Within ML-DFT-r2SCAN, W7ReSi4 (P4/mmm) is found to have a transport spin polarization P$_{t}$ of -2 %. Within ML-DFT-r2SCAN, PdAuZn11 (C2/m) is found to have a L* (CIELAB colour) of 88. Within ML-DFT-r2SCAN, Re$_{6}$CoGe (R$\bar{3}$m, rhombohedral) is found to have a D(E$_{F}$) of 0.60 per eV per atom. Within ML-DFT-r2SCAN, Nb$_{4}$CuC (P3m1, trigonal) is found to have a spontaneous magnetization of 0.06 T. Be$_{8}$IrSn$_{2}$ (C2/m, monoclinic) was studied in ML-DFT-r2SCAN, where its cohesive energy with SOC equals 3.9 eV per atom. Within ML-DFT-r2SCAN, Ca3Ga6Ni4Pt2 (P4/mmm) is found to have a C$_{66}$ of 31 GPa. Sr2PO3N (Pnma) (at 300 K) was studied in ML-DFT-r2SCAN, where its median MFP of heat-carrying phonons equals 9 nm. Within ML-DFT-r2SCAN, Y$_{9}$Mg$_{8}$Ga$_{4}$Ru$_{3}$ (Pmmm, orthorhombic) is found to have a lattice vibrational free energy at 100 K of 24 meV per atom. Within ML-DFT-r2SCAN, Mg$_{2}$ScAlF$_{10}$ (Pnma, orthorhombic) is found to have a lattice contribution to the permittivity ε$_{latt}$ of 4.1. Within ML-DFT-r2SCAN, Rb$_{2}$TaAg$_{2}$BO$_{6}$ (Pmm2, orthorhombic) is found to have a net spin moment of 0.00 μ_B/atom. Cu$_{2}$MoO$_{4}$F$_{2}$ (Cc, monoclinic) was studied in ML-DFT-r2SCAN, where its separation of the two highest valence bands in the VBM spin channel equals 0.01 eV. Rb$_{2}$P$_{2}$S$_{6}$ (Immm, orthorhombic) (absolute temperature 300 K) was studied in ML-r2SCAN+rVV10, where its lattice thermal conductivity κ$_{L}$ for 100 nm grains equals 0.7 W m-1 K-1. RbPSe$_{2}$S (P1, triclinic) was studied in ML-r2SCAN+rVV10, where its estimated minimum direct energy gap equals 1.9 eV. Within ML-DFT-r2SCAN, CaP$_{2}$ (P2$_{1}$/c, monoclinic) is found to have a minimum lattice contribution to the thermal conductivity of 0.9 W m-1 K-1. Within ML-DFT-r2SCAN, ThNb$_{2}$Al$_{20}$ (Fd$\bar{3}$m, cubic) is found to have an ε″ (interband, 1.25 eV) of 61. Within ML-r2SCAN+rVV10, trigonal SiO$_{2}$ (10$\bar{1}$0) with a Li$_{2}$S (111) overlayer, lattice match 3 is found to have an interface dipole Δ of -3.0 eV. Li$_{5}$Ca$_{2}$Al$_{3}$Ga$_{2}$ (R$\bar{3}$m, rhombohedral) was studied in ML-r2SCAN+rVV10, where its DOS(E$_{F}$) equals 0.24 per eV per atom. Within ML-DFT-r2SCAN, AgInGa$_{6}$ (Pmm2, orthorhombic) is found to have an ε″ (interband, 1 eV) of 66. Within ML-DFT-r2SCAN, Hf2TiZn2Pt2Rh (P4mm) is found to have an ε″ (interband, 0.75 eV) of 37. Within ML-r2SCAN + SOC, RaSr$_{5}$O$_{6}$ (C2/m, monoclinic) is found to have a VB spin-splitting coefficient α of 0.000 eV Å. Within ML-DFT-r2SCAN, Sc$_{4}$Si (Pbcm, orthorhombic) is found to have a gravimetric heat capacity at constant volume (298 K) of 0.56 J g⁻¹ K⁻¹. SrNiZn$_{4}$ (Immm, orthorhombic) was studied in ML-DFT-r2SCAN, where its cohesive energy equals 2.2 eV per atom. Within ML-DFT-r2SCAN, ScGaWO$_{6}$ (Cmmm, orthorhombic) (absolute temperature 300 K) is found to have a κ$_{L}$ of 7 W m-1 K-1. Within ML-DFT-r2SCAN, IrPdSb (P4/nmm, tetragonal) is found to have an ε″ (interband, 1.25 eV) of 31. CaBe$_{4}$CN$_{2}$ (P4/mmm, tetragonal) was studied in ML-DFT-r2SCAN, where its position of the strongest infrared absorption band equals 835 cm-1. Within ML-DFT-r2SCAN, ScMgPd$_{4}$ (Immm, orthorhombic) is found to have an unscreened Drude plasma frequency ħω_p of 4.6 eV. Within ML-DFT-r2SCAN, Li$_{2}$ZnSn$_{5}$TeRh$_{15}$ (Pmm2, orthorhombic) is found to have a bulk resistivity × electron mean free path of 19 ×10⁻¹⁶ Ω m². Within ML-r2SCAN+rVV10 with HSE06 band edges, a Nb (110)/BAs (111)A Schottky contact, lattice match 2 (remark: this method failed a lab check) is found to have a hole injection barrier of 0.7 eV. Within ML-r2SCAN with HSE06 band edges, Ge (100) covered by YSn$_{3}$ (remark: this method failed a lab check) is found to have a hole injection barrier of 0.4 eV. Within ML-DFT-r2SCAN, Sr$_{7}$Ge$_{3}$N$_{2}$ (Cmmm, orthorhombic) is found to have an ε″ (interband, 5 eV) of 4.8. Within ML-DFT-r2SCAN, SrZn$_{7}$O$_{8}$ (P3m1, trigonal) is found to have an optical index n of 2.1. MgLa$_{2}$In$_{2}$ (Imma, orthorhombic) was studied in ML-DFT-r2SCAN, where its √⟨v_F²⟩ equals 3.2 ×10⁵ m/s.